Predictions of a model fitted to DFT for possibly hypothetical materials (not calculations).

Formula & Space group & Theory & Interband ε$_2$ at 1 eV \\
\hline
hexagonal NiIr$_5$ & P-62m, #189 & ML-DFT (r2SCAN) & 80 \\
Si9Sn2Te & P4/mmm & ML-DFT (r2SCAN) & 10.5 \\
tetragonal TiV$_4$C & I4/mmm, #139 & ML-DFT (r2SCAN) & 37.5 \\
tetragonal YAu$_8$Co$_4$ & I4/mmm, #139 & ML-DFT (r2SCAN) & 44.8 \\
Sc2Zn5GaB2 & P4/mbm & ML-DFT (r2SCAN) & 33.1 \\
rhombohedral In$_9$Ga$_3$Ge$_4$Pd$_2$ & R-3m, #166 & ML-DFT (r2SCAN) & 70 \\
monoclinic LaCo$_2$Mg$_3$ & C2/m, #12 & ML-DFT (r2SCAN) & 39.7 \\
tetragonal YScCu$_2$ & P4/mmm, #123 & ML-DFT (r2SCAN) & 23.2 \\
Sc2TaBa & P4/mmm & ML-DFT (r2SCAN) & 31.2 \\
orthorhombic V$_3$Si$_3$B$_2$ & Pmmn, #59 & ML-DFT (r2SCAN) & 27.2 \\
orthorhombic Hf$_3$CrRu$_2$ & Cmmm, #65 & ML-DFT (r2SCAN) & 22.8 \\
MnCuRhGa & F-43m & ML-DFT (r2SCAN) & 22.9 \\
MgIn2Sb2 & R-3m & ML-r2SCAN+rVV10 & 3.32 \\
orthorhombic Sn$_5$Pd & Cmmm, #65 & ML-DFT (r2SCAN) & 63 \\
orthorhombic Ba$_2$Ca$_2$Zn$_3$Si & Pmm2, #25 & ML-DFT (r2SCAN) & 26.1 \\
orthorhombic Cu$_5$Rh$_6$Cl & Immm, #71 & ML-DFT (r2SCAN) & 53.1 \\
monoclinic Ni$_2$PBi$_4$ & C2/m, #12 & ML-DFT (r2SCAN) & 43.7 \\
orthorhombic CaPd$_2$Zn$_{10}$ & Fmmm, #69 & ML-DFT (r2SCAN) & 48.5 \\
tetragonal Mg$_8$Mn$_2$Te$_3$As$_6$Ir$_8$ & I4mm, #107 & ML-DFT (r2SCAN) & 17.5 \\
tetragonal Mg$_4$Pd$_3$Zn & P4/mmm, #123 & ML-DFT (r2SCAN) & 27.1 \\
monoclinic Ca$_2$NiZn & P2$_1$/m, #11 & ML-DFT (r2SCAN) & 23.4 \\
tetragonal Hf$_5$PtZn$_4$ & P4/mmm, #123 & ML-DFT (r2SCAN) & 33.0 \\
tetragonal PdMgSn$_4$ & I4/mcm, #140 & ML-DFT (r2SCAN) & 58 \\
rhombohedral LaPd$_4$AlSn$_2$ & R-3m, #166 & ML-DFT (r2SCAN) & 28.0 \\